Estimates only: a machine-learned model predicted what each named method would give, and no value below is a calculation or measurement. Some random noise has been added.

[surrogate HSE06] The binding energy (positive if they attract) (between neutral defects) for P on C's site next to interstitial vanadium in 4H-SiC (P63mc) is 0.81 eV.
As for the Fe interstitial next to a S interstitial (Fe$_{\mathrm{i}}$–S$_{\mathrm{i}}$) in tungstenite (tungsten(IV) sulfide) (P6$_{3}$/mmc, no. 194), the binding energy (positive if they attract) (between neutral defects) with surrogate HSE06 comes out at 1.0 eV.
Next is a sulfur interstitial complexed with a scandium interstitial in zinc-blende boron monoarsenide, where surrogate HSE06 puts the binding energy (positive if they attract) (between neutral defects) at 1.8 eV.
This section concerns an adsorbed ruthenium atom and an extra iron atom on the monolayer in adjacent positions in the 1L-MoS₂ lattice, whose binding energy (energy released when two neutral defects form a neutral pair) in surrogate HSE06 is 3.0 eV.
Within surrogate HSE06, the binding energy E_b for neutral pair from neutral constituents (positive = bound) for B_{i}-C_{i} in zinc-blende AlAs comes to 4.3 eV.
For a system consisting of a complex of interstitial Pt and an O vacancy in Mg1 O1, the surrogate HSE06 pairing energy for neutral pair from neutral constituents (isolated defects minus complex) is 7.2 eV.
In this work, the association energy (positive if bound) for neutral defects for a substitutional F impurity at the O site neighboring a substitutional Se impurity at the O site (F_{O}–Se_{O}) in wurtzite beryllium oxide at the surrogate HSE06 level is 0.4 eV.
Surrogate HSE06 binding energy (positive if they attract) (between neutral defects) for a pair made of oxygen-site bismuth and oxygen-site phosphorus in α-quartz germanium oxide (P3121): 1.22 eV.
Surrogate HSE06 | B on In's site next to Br on As's site in CuAu-I ordered InGaAs2 (an ordered alloy) | binding energy Eb (positive means attraction) for neutral pair from neutral constituents | 0.0 eV
In this work, the association energy (neutral pair from neutral constituents, positive = bound) for P on O's site next to interstitial Fe in rutile GeO2 (P42/mnm) at the surrogate HSE06 level is 2.8 eV.
Within surrogate HSE06, the binding energy (isolated defects minus complex) for neutral defects for a vacancy of Si next to interstitial Pt in 4H-SiC (P63mc) comes to 9.6 eV.
The surrogate HSE06 prediction for the pair binding energy (energy cost of separating the pair) for neutral pair from neutral constituents of a fluorine interstitial defect adjacent to nitrogen-site titanium (F<sub>i</sub>–Ti<sub>N</sub>) in sinoite (Si<sub>2</sub>N<sub>2</sub>O) is 2.7 eV.
For S on the O site next to an interstitial Ti atom in cuprite dicopper oxide, the surrogate HSE06 E$_{bind}$ (neutral pair from neutral constituents, energy released on pairing) is 0.3 eV.
In the case of a defect pair of a tungsten interstitial and a hydrogen dopant on a nitrogen site in c-boron nitride, the complex binding energy for neutral pair from neutral constituents (energy cost of separating the pair) from surrogate HSE06 is about 6.67 eV.
The predicted pair binding energy for one sulfur atom in place of a host Se atom directly beside a single carbon atom replacing W in 1L-WSe₂ (remark: all defects neutral), using surrogate HSE06, is 0.25 eV.
The entry for Na on Hf's site next to interstitial F in monoclinic HfO2 (P21/c) records the surrogate HSE06 binding energy (positive = bound) for neutral defects as 0.8 eV.
With exchange and correlation described by surrogate HSE06, the binding energy for the bismuth-on-Mo substitution as a nearest neighbour of substitutional lanthanum on the Te site in 1L-MoTe₂ (remark: all defects neutral) is 1.80 eV.
The surrogate HSE06 functional places the binding energy (positive if they attract) (between neutral defects) for the vacancy-arsenic pair (V_O–As_Zr) in ordered Hf0.5Zr0.5O2 (Pc, ordered alloy phase) at about 1.62 eV.
